Values estimated by a neural network for real and hypothetical materials:

With ML-RPBE, we obtain for a (01-15)-oriented Rh2Zr2Ga surface (R-3m) an oxygen adsorption energy calculated with the RPBE functional of -1.92 eV.

With ML-r2SCAN+rVV10, we obtain for a pair of La_Y and Y_La antisite defects in Cs3La2YTe6 (C2/m) (charge: 0) a close anti-site pair energy of -0.04 eV.

Calculations on KNaLiVO4 (P1) with ML-r²SCAN (remark: without LO-TO splitting) yield a highest-frequency Γ mode without LO–TO splitting of 895 1/cm.

With ML-r²SCAN, we obtain for amorphous HfO2 with a crystalline MnV metal gate (remark: a learned potential made the glass; this method failed a lab check) an effective metal work function of 3.94 eV.